crystal  method  remark  work of separation [J/m²]
ZnO(10-10) with a TiTc(100) overlayer  ML-r2SCAN+rVV10  this method failed a lab check  2.81
ZnAl₂O₄(110) with a Na(110) overlayer  ML-r2SCAN+rVV10  this method failed a lab check  1.22
rhombohedral MoS₂(0001) with a hexagonal CdS(11-20) overlayer  ML-r2SCAN+rVV10  this method failed a lab check  0.26
Fm-3m NaF(100) on Pn-3m Cu2O(110), fit 2  ML-r2SCAN+rVV10  this method failed a lab check  0.70
cubic C(111) with a Na₂Se(111) overlayer, fit 3  ML-r2SCAN+rVV10  this method failed a lab check  0.81
MgSb₂O₆(101) with a RbSmS₂(10-14) overlayer  ML-r2SCAN+rVV10  this method failed a lab check  1.01
ilmenite-type CaSnO₃(0001) with a trigonal Si₃N₄(10-10) overlayer  ML-r2SCAN+rVV10  this method failed a lab check  2.22
monoclinic Al₂O₃(100) with a MgMoO₄(010) overlayer  ML-r2SCAN+rVV10  this method failed a lab check  0.66